Surrogate-model predictions

According to estimated HSE06, a Cl atom occupying an O site next to interstitial F in rutile GeO2 [P42/mnm] has an energy lowering upon pairing, Cl_O(+1) + F_i(0) → Cl_O–F_i(+1) of 0.33 eV. At the ML-HSE06 level, In at a Ti site beside Fe substituting for Ti in anatase TiO2 shows a complex binding energy for total charge -2 of -0.08 eV. At the ML-estimated HSE06 level, a vacancy of Si next to interstitial Ni in silicon shows a binding energy (positive if they attract) (Fermi level at the valence band's top) of 1.2 eV. According to estimated HSE06, the Na_Ga-F_i complex in wurtzite GaN has a binding energy (positive if they attract) (Fermi level at the conduction band's bottom) of -0.28 eV. At the ML-estimated HSE06 level, a complex of Ca substituting for Mo and the Ca_Mo substitutional defect at nearest-neighbour separation in 2H-MoS2 (remark: shallow levels aren't counted) shows a (-2/-3) level measured from the valence band maximum of 1.4 eV. According to ML-predicted HSE06, a nearest-neighbor pair of titanium substituting for indium and a Sc_In substitution in bixbyite In2O3 has a fixed-charge binding energy for Sc_In(0) + Ti_In(+1) → Sc_In–Ti_In(+1) of 0.07 eV. According to ML-predicted HSE06, a nearest-neighbor pair of Sc replacing a B atom and N in place of one B atom in h-BN [P63/mmc] has a pair binding energy at total charge +1 of 1.08 eV. According to ML-predicted HSE06, Ag on In's site next to interstitial Mn in zinc-blende InP (remark: shallow levels aren't counted) has a 0/-1 ionization level above the VBM of 1 eV. According to estimated HSE06, the F_O-Na_Hf pair in monoclinic HfO2 [P21/c] has a fixed-charge binding energy (q = 0) of 0.98 eV. According to ML-estimated HSE06, one B atom in place of a host Be atom adjacent to one In atom in place of a host Be atom in wurtzite BeO (remark: shallow levels aren't counted) has a transition level for -2/-3 relative to the VBM of 8.36 eV. At the surrogate HSE06 level, a complex of an extra, interstitial Fe atom and interstitial Na in β-Si3N4 shows a binding energy in the neutral charge state of 1.04 eV. According to ML-HSE06, the nearest-neighbour pair of a single Ta atom replacing Al and Ge at a site normally held by Al in α-Al2O3 has a pair binding energy (Ge_Al(-1) + Ta_Al(-2) → Ge_Al–Ta_Al(-3)) of 1.01 eV. According to ML-estimated r2SCAN, O-site Cl with an adjacent O vacancy with charge +1 in bixbyite Y2O3 has an activation energy for migration of 2.51 eV. At the ML-predicted HSE06 level, a Nb atom occupying a Ga site paired with Sc in place of one Ga atom in zinc-blende GaSb shows a binding energy (positive if they attract) (Nb_Ga(0) + Sc_Ga(0) → Nb_Ga–Sc_Ga(0)) of 0.04 eV. According to ML-predicted HSE06, O at a site normally held by Si immediately neighbouring the N-on-C substitution in 4H-SiC has a complex binding energy, N_C(+1) + O_Si(-1) → N_C–O_Si(0) of 2.19 eV. At the ML-predicted HSE06 level, F on N's site next to Zn on Si's site in orthorhombic Si2N2O shows a pair binding energy (F_N(-2) + Zn_Si(-2) → F_N–Zn_Si(-4)) of -1.59 eV. According to ML-estimated HSE06, a complex of Be replacing a Ga atom and Li in place of one In atom in crystalline InGaZnO4, with Ga and Zn ordered in rows has a binding energy with the Fermi level at mid-gap of -0.43 eV. According to estimated HSE06, W replacing a Hf atom beside Sc at a Hf site in Hf0.5Zr0.5O2 in hafnia's polar orthorhombic form, with Hf and Zr in alternate (001) planes (remark: shallow levels aren't counted) has a E(+2/+1) − E_VBM of 0.42 eV. At the ML-predicted HSE06 level, a single Fe interstitial as a nearest neighbour of the O-on-C substitution in diamond (remark: shallow levels aren't counted) shows a +2/+1 charge-state transition energy above the VBM of 0.44 eV. According to ML-predicted HSE06, the Cl_O-Mo_Zr pair in baddeleyite (ZrO2) has a binding energy (positive if they attract) (Cl_O(0) + Mo_Zr(-1) → Cl_O–Mo_Zr(-1)) of 0.78 eV. According to estimated HSE06, C substituting for Al as a nearest neighbour of the La-on-Al substitution in wurtzite AlN has a neutral complex dissociation energy of 1.13 eV. According to ML-estimated HSE06, Zn on B's site next to a vacancy of B in zinc-blende BAs has a reaction energy gain for Zn_B(-1) + v_B(-2) → Zn_B–v_B(-3) of -0.2 eV. At the ML-estimated HSE06 level, B on Ga's site next to P on As's site in zinc-blende GaAs shows a binding energy (positive if they attract) (between neutral defects) of -0.12 eV. At the ML-estimated HSE06 level, Zr occupying one Hf site adjacent to Ba occupying one Si site in HfSiO4 [I41/amd] shows a neutral binding energy of 0.39 eV. At the ML-estimated HSE06 level, the nearest-neighbour pair of In at a site normally held by Zn and a single Ti atom replacing Zn in wurtzite ZnO shows a neutral-state association energy of -0.26 eV. According to estimated HSE06, a nearest-neighbor pair of Y in place of one W atom and Be replacing a W atom in bulk 2H-WS2 has a pair binding energy at total charge -2 of 0.86 eV. According to ML-predicted HSE06, substitutional S on the O sublattice paired with a N atom at an interstitial site in α-quartz SiO2 has an energy released by the reaction S_O(0) + N_i(-1) → S_O–N_i(-1) of 0.39 eV. According to surrogate HSE06, interstitial Be next to interstitial Li in zinc-blende ZnSe [F-43m] has a binding energy of the pair in charge state +1 of 0.31 eV. At the ML-estimated HSE06 level, the In_La-Sr_La pair in rhombohedral perovskite LaAlO3 (remark: shallow levels aren't counted) shows a +1/0 ionization level above the VBM of 0.3 eV. According to ML-HSE06, the Cl_O-Ge_La complex in hexagonal La2O3 (remark: shallow levels aren't counted) has a +4/+2 charge-state transition energy above the VBM of 0.42 eV. According to ML-predicted HSE06, Na on Sn's site next to interstitial vanadium (V, which isn't a vacancy) in alpha-SnO [P4/nmm] has a binding energy (p-type limit, EF = Ev, energy released on pairing) of 1.16 eV.